Within ML-r²SCAN+rVV10, amorphous Hf62Sr38 oxide (remark: a learned potential made the glass) is found to have a density of 7.38 g/cc.